Formula & Space group & Case & Method & Remark & Result \\
\hline
Na$_4$Li$_4$CrCuF$_{12}$ & #9 & - & ML-r2SCAN & - & CBM effective mass 13.7 m_0 \\
Cr$_5$Si$_2$ & #1 & - & ML-r2SCAN & - & estimated bandgap energy 0.00 eV \\
L21 Ni$_2$MnAl & - & - & ML-PBEsol & - & estimated bandgap energy 0.00 eV \\
glassy Mg$_{0.55}$Si$_{0.33}$Sc$_{0.12}$O$_{1.39}$ & - & - & ML-r2SCAN & a learned potential made the glass & formation energy per atom -3.02 eV per atom \\
amorphous Mg51Si31Sr18 oxide & - & - & ML-r2SCAN & a learned potential made the glass & formation energy per atom -3.01 eV per atom \\
Al$_2$Ga$_2$HgSb$_2$P$_2$Se & #8 & point defect Cl$_{Se}$ & an ML model of the study of a defect (r2SCAN+rVV10, against HSE06's band edges) & further charges may be stable & defect formation energy E$_f$ (E$_F$ at midgap, most favorable chemical potentials) 1.09 eV \\
monolayer SnS2 on Pb(100) & - & - & ML-r2SCAN+rVV10 & - & unrelaxed work of separation W$_{sep}$ 0.46 J/m^2 \\
B2 ThTe(100) on a tetragonal AgAlSe$_2$(101) substrate & - & - & ML-r2SCAN+rVV10 with HSE06 band edges & this method failed a lab check & n-type SBH 0.43 eV \\
MnNb$_2$S & #86 & - & ML-r2SCAN & - & shear elastic modulus 67 GPa \\
Sr$_3$Mg$_3$Ga$_8$ & #71 & - & ML-r2SCAN & - & shear elastic modulus 37.6 GPa \\
BaAg2SnSeS3 & P1 & - & ML-r2SCAN and r2SCAN+rVV10 & - & electronic dielectric constant 6.40 \\
Si$_{1-x}$Ge$_x$ (x = 0.5625)/Cd$_{0.0625}$Mg$_{0.9375}$S$_{0.75}$Se$_{0.25}$ heterojunction on Si$_{0.5}$Ge$_{0.5}$(110) & - & - & ML-HSE06 + spin-orbit coupling & this method failed a lab check & ΔE$_v$ (Si$_{0.4375}$Ge$_{0.5625}$ relative to Cd$_{0.0625}$Mg$_{0.9375}$S$_{0.75}$Se$_{0.25}$) 2.32 eV \\
Sr$_4$SnSe$_2$S$_3$ & #129 & - & ML-r2SCAN & - & ε$_∞$ (r2SCAN) 8.2 \\
GaAs/In0.5625Al0.4375As0.6875P0.3125 on GaAs(001) & - & - & ML-HSE06 + spin-orbit coupling & this method failed a lab check & ΔE$_v$ (GaAs relative to In$_{0.5625}$Al$_{0.4375}$As$_{0.6875}$P$_{0.3125}$) 0.21 eV \\
La$_8$CoNi$_2$Rh & #10 & - & ML-r2SCAN & - & enthalpy of formation -0.21 eV per atom \\
K2Mg3AlSnAs11 & P-1 & - & ML-r2SCAN+rVV10 & - & CBM effective mass 0.46 m_0 \\